These calculated values have been blurred a little, so none is exact

compound	symmetry	system	functional	remark	result
β-Si3N4	-	O atom occupying a N site next to O replacing a N atom	approximate HSE06	the host may rearrange around O_N(-1)	binding energy for O_N(-1) + O_N(+1) → O_N–O_N(0) 1.12 eV
monoclinic ZrO2	-	Sr substituting for Zr with N occupying one O site as its nearest neighbour	approximate HSE06	-	reaction energy gain for N_O(-1) + Sr_Zr(-2) → N_O–Sr_Zr(-3) -0.61 eV
rutile SnO2	P42/mnm	N on O's site next to a vacancy of O	approximate HSE06	-	defect-pair binding energy for N_O(0) + v_O(+1) → N_O–v_O(+1) 1.31 eV
monoclinic HfO2	-	In on the Hf sublattice paired with substitutional Ta on the Hf site at nearest-neighbour distance	approximate HSE06	-	+1/0 transition level relative to the CBM (downward) 5.19 eV
HfZrO4	Pc	La at a site normally held by Zr adjacent to substitutional N on the O site, an ordered alloy	approximate HSE06	-	binding energy at E_F = mid-gap -0.25 eV
In2O3	-	Ca_In-V_In pair, q = -4, bixbyite	approximate r2SCAN	The guest and the vacancy have formal charges of one sign, so they may repel, and be kept together only by the definition	migration barrier (in all three dimensions) 2.93 eV
InGaZnO4	P2/m	Al-on-Zn substitution adjacent to Li substituting for Zn, an ordered alloy	approximate HSE06	-	defect-pair binding energy for Al_Zn(+1) + Li_Zn(0) → Al_Zn–Li_Zn(+1) 0.05 eV
C-type Sc2O3	-	fluorine substituting for oxygen paired with an oxygen vacancy	approximate HSE06	-	binding energy (positive if they attract) (F_O(-1) + v_O(-1) + e⁻ → F_O–v_O(-3)) 0.08 eV
CuAu-I ordered InGaAs2	-	vacancy left by a missing As atom next to one Be atom in place of a host Ga atom, an ordered alloy	approximate HSE06	-	binding energy of the 0 complex 0.32 eV
wurtzite GaN	P63mc	Al_Ga-Ca_Ga complex	approximate HSE06	-	binding energy with the Fermi level at mid-gap -0.01 eV
hexagonal La2O3	P-3m1	complex of a vacant O site and a H_i interstitial	approximate HSE06	-	binding energy (positive if they attract) (v_O(+2) + H_i(+1) → v_O–H_i(+3)) -0.17 eV
sinoite (Si2N2O)	-	complex of a single F atom replacing O and Al substituting for Si at nearest-neighbour separation	approximate HSE06	-	binding energy (positive if they attract) (Fermi level at the valence band's top) 0.71 eV